Surrogate-model predictions

According to estimated r2SCAN+rVV10, a B2 YbIn(110)/trigonal TiS2(0001) junction (remark: this method failed a lab check: work of separation) has a work of separation of 1.91 J/m². According to estimated r2SCAN+rVV10, a CsCl-type TiRe(100)/tetragonal AuI(001) junction (remark: this method failed a lab check: work of separation) has a work of separation of 1.5 J/m². At the estimated r2SCAN+rVV10 level, a monoclinic Pt3Si(110)/hexagonal GaN(0001)A junction (remark: this method failed a lab check: work of separation) shows a work of separation of 3.23 J/m². According to estimated r2SCAN+rVV10, a β-DyH2(111)/CsCl-type PrMg(111) junction has a work of separation of 1.32 J/m². According to estimated r2SCAN+rVV10, a full-Heusler Co2FeAl(110)/hexagonal PtSn(10-10) junction has a work of separation of 2.71 J/m². According to estimated r2SCAN+rVV10, a tetragonal Ir3Si(101)/hexagonal Ru(10-11) junction has a work of separation of 5.52 J/m². At the estimated r2SCAN+rVV10 level, an orthorhombic CaTi2O4(010)/trigonal MgBe2N2(0001) junction (remark: this method failed a lab check: work of separation) shows a work of separation of 1.68 J/m². According to estimated r2SCAN+rVV10, a cubic Ir(100)/orthorhombic SrNb6O16(010) junction (remark: this method failed a lab check: work of separation) has a work of separation of 1.95 J/m². At the estimated r2SCAN+rVV10 level, an α-Ti3SiC2(0001)/W5Si3-type V5Si3(101) junction shows a work of separation of 4.26 J/m². According to estimated r2SCAN+rVV10, a hexagonal AlN(11-20)/tetragonal ScPO4(110) junction has a work of separation of 1.11 J/m². At the estimated r2SCAN+rVV10 level, a L12 NbRh3(100)/sulvanite-type Cu3VSe4(110) junction (remark: this method failed a lab check: work of separation) shows a work of separation of 2.01 J/m². At the estimated r2SCAN+rVV10 level, an AlB2-type YbSi2(11-20)/cubic Li2S(111) junction (remark: this method failed a lab check: work of separation) shows a work of separation of 0.87 J/m².